Estimated by a model fitted to DFT

I41/amd YSi2(001) on Fm-3m ErSb(100) by estimated r2SCAN+rVV10 → work of separation 1.11 J/m²
R32 Ni3S2 (10-11)/Fm-3m Pt (100) by estimated r2SCAN+rVV10 → work of separation 2.81 J/m²
Cmcm TiSi2 (021)/I4/mmm Hf3Te2 (001) by estimated r2SCAN+rVV10 → work of separation 0.46 J/m²
Pnma CsPbBr3 (010)/P-3m1 SrZn2As2 (10-11) by estimated r2SCAN+rVV10 → work of separation 0.55 J/m²
TiSi (110)–Sn (100) interface by estimated r2SCAN+rVV10 (remark: this method has passed no lab check, and failed one on pairs that react) → work of separation 1.59 J/m²
Pb(001) on NbB(010) (CrB structure) by estimated r2SCAN+rVV10 (remark: this method has passed no lab check, and failed one on pairs that react) → work of separation 2.16 J/m²
V(110) on Li2O(111) (antifluorite structure) by estimated r2SCAN+rVV10 (remark: this method failed a lab check: a work of adhesion's change between two substrates) → work of separation 0.75 J/m²
P-62m Pd2Si (10-10)/Im-3m Li (110) by estimated r2SCAN+rVV10 → work of separation 2.35 J/m²
Fm-3m Rh(111) on P63/mmc Ti2GaN(0001) by estimated r2SCAN+rVV10 → work of separation 6.3 J/m²
Fm-3m Tl2PtCl6 (110)/Pnma Sr3SiO (001) by estimated r2SCAN+rVV10 → work of separation 1.62 J/m²
P4/mmm BaNb7O9 (001)/Pm-3m MgPd (100) by estimated r2SCAN+rVV10 → work of separation 1.42 J/m²
Pnnm CrB4 (100)/P21/c Ca3WO6 (001) by estimated r2SCAN+rVV10 (remark: this method failed a lab check: work of separation) → work of separation 2.57 J/m²
R-3c Al2O3(0001) on R-3m KHoS2(0001) by estimated r2SCAN+rVV10 → work of separation 0.79 J/m²
C2/m TaAs2(20-1) on Pm-3n W(110) by estimated r2SCAN+rVV10 → work of separation 3.58 J/m²
Fm-3m K2O (111)/R-3c Ga2O3 (0001) by estimated r2SCAN+rVV10 → work of separation 0.99 J/m²
P4/mmm CoPt(100) on Fm-3m MgO(100) by estimated r2SCAN+rVV10 (remark: this method failed a lab check: work of separation) → work of separation 1.07 J/m²